LiNF6 [R-3], Si on N's site by ML-hybrid DFT (HSE06) (remark: further charges may be stable) -> transition level above valence band (0/-1) 2.50 eV
Rh4ScY3 [P4/mmm] by ML-DFT (r2SCAN) -> bulk modulus 123 GPa
LaSi/HfO2 gate stack, interfacial oxygen 2 nm⁻² by ML-DFT (r2SCAN) (remark: a learned potential made the glass; this method failed a lab check) -> effective work function 3.40 eV
C12H15O2S4Sb [P-1] by ML-r²SCAN+rVV10 -> hole mass 6.6 m_e
H2Ti6O13 [C2/m], H vacancy, in the growth that favours it most by ML-r²SCAN with HSE06 band edges (remark: further charges may be stable) -> formation energy with Fermi level in mid gap 0.86 eV
HgGeSe [Cmme] by ML-HSE06+D3 -> estimated band gap 0.00 eV
Pb20GaIn16Al3 [P4/m] by ML-DFT (r2SCAN) -> formation energy 0.06 eV per atom
Sn5Ga7LaSr [I-4m2] by ML-DFT (r2SCAN) -> plasma frequency 3.19 eV
amorphous Si0.52Al0.48O1.51N0.17 by an ML model of a learned potential -> density 2.59 g/cm³
BaF2(110) [Fm-3m] on Rb2TeCl6(110) [Fm-3m] by ML-r²SCAN+rVV10 with HSE06 band edges -> valence offset (film less substrate) -2.32 eV
Sc(0001) coating on SnO(001) (litharge structure) by ML-r²SCAN+rVV10 with HSE06 band edges -> electron barrier -0.31 eV
Pb15AlMg15LiO32 [P4/mmm] by ML-DFT (r2SCAN) -> electronic permittivity by r2SCAN 5.62
Tc2Pb5O12 [Cmcm] by ML-DFT (PBEsol) -> bulk modulus 36.4 GPa
Be12MgC5P2 [I-4m2] by ML-r²SCAN+rVV10 -> shear modulus 171 GPa
Zn2Mo3O8 [P63mc], Zn on Mo's site, in the growth that favours it most by ML-r²SCAN with HSE06 band edges (remark: further charges may be stable) -> formation energy with Fermi level in mid gap 2.04 eV
Mn5Co2 [P63/mmc] by ML-DFT (r2SCAN) -> mean linear thermal expansion at 300 K 13.8 ppm/K